Estimates for ideal, clean interfaces

crystal  functional  remark  result
tetragonal BaHI(001) on top of tetragonal CuAlSe₂(110)  ML-estimated r2SCAN+rVV10  -  interface separation energy 0.19 J/m^2
body-centered cubic Li(100) on top of rhombohedral PdCoO₂(01-15)  ML-estimated r2SCAN+rVV10  -  interface separation energy 3.67 J/m^2
P6/mmm MgB2(10-11) on P63/mmc Dy(0001)  ML-estimated r2SCAN+rVV10  -  interface separation energy 2.82 J/m^2
I4/mcm V5Si3(100) on Fm-3m NaF(100)  ML-estimated r2SCAN+rVV10  this method failed a lab check: work of separation  interface separation energy 1.37 J/m^2
fcc Cu(100) on top of rhombohedral NaErS₂(0001)  ML-estimated r2SCAN+rVV10  this method failed a lab check: work of separation  interface separation energy 0.38 J/m^2
rhombohedral NiS(11-20) on top of rhombohedral NaHF₂(01-12)  ML-estimated r2SCAN+rVV10  this method failed a lab check: work of separation  interface separation energy 0.28 J/m^2
orthorhombic Sb₂Se₃(100) on top of trigonal La₂O₂S(01-11)  ML-estimated r2SCAN+rVV10  -  interface separation energy 0.37 J/m^2
cubic SrPd₂(110) on top of hexagonal Nb₂GaC(10-10)  ML-estimated r2SCAN+rVV10  -  interface separation energy 2.27 J/m^2
P63/mmc Tm(0001) on P21/c ZrO2(110)  ML-estimated r2SCAN+rVV10  this method failed a lab check: work of separation  interface separation energy 2.21 J/m^2
Ce(001) on VC(001) (rock salt structure)  ML-estimated r2SCAN+rVV10  this method has passed no lab check, and failed one on pairs that react  work of interfacial separation per unit area 2.75 J/m^2
cubic ZrRh₃(100) on top of tetragonal CdZnTe₂(001) [zincblende (100)]  ML-estimated r2SCAN+rVV10  this method failed a lab check: work of separation  interface separation energy 2.15 J/m^2
cubic YPt₃(100) on top of tetragonal Mo₂B(001)  ML-estimated r2SCAN+rVV10  -  interface separation energy 5.74 J/m^2